Machine-learning estimates, not calculations

At the surrogate HSE06 level, a nearest-neighbor pair of a Ti atom occupying a Si site and Mg replacing a C atom in 4H-SiC [P63mc] (remark: shallow levels aren't counted) shows a +2/+1 ionization level above the VBM of 0.55 eV.
At the ML-estimated HSE06 level, a nearest-neighbor pair of a Co interstitial and Te in place of one Si atom in diamond cubic Si (remark: shallow levels aren't counted) shows a transition level above valence band (+1/0) of 1.1 eV.
According to surrogate HSE06, interstitial Cu and a single Cu interstitial side by side in m-HfO2 (remark: shallow levels aren't counted) has a E(+2/0) − E_VBM of 4.41 eV.
At the ML-estimated HSE06 level, F on O's site next to Sn on Al's site in α-Al2O3 (remark: shallow levels aren't counted) shows a transition level above valence band (-2/-4) of 8.02 eV.
According to ML-predicted HSE06, the Ag_Ga-Li_i complex in wurtzite GaN (remark: shallow levels aren't counted) has a 0/-1 thermodynamic level (from VBM) of 1.03 eV.